Estimated by a model fitted to DFT

formula; functional; remark; W_sep [J m⁻²]
Mg (0001) on top of Y5Ge3 (10-10); ML-predicted r2SCAN+rVV10; -; 1.7
MoSi2 (001) on top of Rb2S5 (001); ML-predicted r2SCAN+rVV10; this method failed a lab check: work of separation; 1.1
Hf3Ge2 (110) on top of Ba3W2O9 (01-12); ML-predicted r2SCAN+rVV10; this method failed a lab check: work of separation; 1.66
Ir (100) on top of Gd3BiO3 (100); ML-predicted r2SCAN+rVV10; this method failed a lab check: work of separation; 3.28
NdS (100) on top of Sr2Ta2O7 (010); ML-predicted r2SCAN+rVV10; this method failed a lab check: work of separation; 0.95
R-3m CuInO2(01-12) on Pmc21 AlGaN2(010) [wurtzite (10-10)]; ML-predicted r2SCAN+rVV10; -; 1.44
AgScSe2 (0001) on top of Sr3GaN3 (0001); ML-predicted r2SCAN+rVV10; -; 1.46
Pd2Ge (11-21) on top of Mo2B (101); ML-predicted r2SCAN+rVV10; -; 3.46
Ta2C (0001) on top of Ga2Te5 (100); ML-predicted r2SCAN+rVV10; this method failed a lab check: work of separation; 2.62
CoPt (001) on top of Tm2O2S (0001); ML-predicted r2SCAN+rVV10; this method failed a lab check: work of separation; 2.04
ThNi2 (10-11) on top of ZrAl3 (001); ML-predicted r2SCAN+rVV10; -; 3.34
Ba2BiSbO6 (10-14) on top of PtAs2 (110); ML-predicted r2SCAN+rVV10; -; 1.14
β-silicon nitride-type Si3N4 (0001) with a Ce (111) overlayer; ML-predicted r2SCAN+rVV10; this method failed its lab check; 2.83
ZrH2 (101) on top of LaOCl (001); ML-predicted r2SCAN+rVV10; this method failed a lab check: work of separation; 0.43
HfSi2 (101) with a Pb (001) overlayer; ML-predicted r2SCAN+rVV10; this method has passed no lab check, and failed one on pairs that react; 1.22
R-3m Pt2Te3(0001) on Pm-3n Mo3Ge(100); ML-predicted r2SCAN+rVV10; -; 2.19
SiSe2 (010) on top of Li3N (10-10); ML-predicted r2SCAN+rVV10; -; 0.3
FeNi (101) on top of RuAl2 (111); ML-predicted r2SCAN+rVV10; this method failed a lab check: work of separation; 3.11
BaAg2 (121) on top of IrO2 (100); ML-predicted r2SCAN+rVV10; -; 2.37
Pt2Ge (11-21) on top of Sn (100); ML-predicted r2SCAN+rVV10; -; 1.94
IrGe (011) on top of InSe (0001) [P63/mmc]; ML-predicted r2SCAN+rVV10; this method failed a lab check: work of separation; 0.5
Pm-3n Mo3Si(110) on Pm-3m YbPd(110); ML-predicted r2SCAN+rVV10; -; 2.98
ScSe (100) on top of Nb2Se (001); ML-predicted r2SCAN+rVV10; -; 0.88
CoPt (100) on top of Sb (0001); ML-predicted r2SCAN+rVV10; -; 2.19
Pd3Te2 (010) on top of HoN (100); ML-predicted r2SCAN+rVV10; this method failed a lab check: work of separation; 1.7
Fm-3m CaS(100) on P63mc ZnO(10-10); ML-predicted r2SCAN+rVV10; -; 0.94
I41/amd Sn(100) on Fm-3m ZrO2(110); ML-predicted r2SCAN+rVV10; this method failed a lab check: work of separation; 0.63
TaTe4 (100) on top of Sr4As2O (001); ML-predicted r2SCAN+rVV10; this method failed a lab check: work of separation; 0.88
SrBi2O4 (100) on top of t-ZrO2 (001); ML-predicted r2SCAN+rVV10; -; 0.51
LaGa2 (10-12) on top of Ir2P (100); ML-predicted r2SCAN+rVV10; -; 3.89
Fd-3m LaNi2(110) on P-6m2 MoP(10-11); ML-predicted r2SCAN+rVV10; -; 3.18
Gd3GaO6 (110) on top of BaO2 (110); ML-predicted r2SCAN+rVV10; -; 0.98